Machine-learning estimates, not calculations

## CaF2 (Fm-3m), Ga_F-S_F pair
estimated HSE06 results
binding energy (positive if they attract) (Ga_F(+2) + S_F(-1) → Ga_F–S_F(+1)): 3.43 eV

## zinc-blende GaP, complex of Cu on the Ga site and a Re atom occupying a Ga site
ML-HSE06 results
pair binding energy (Cu_Ga(-1) + Re_Ga(+2) → Cu_Ga–Re_Ga(+1)): 0.79 eV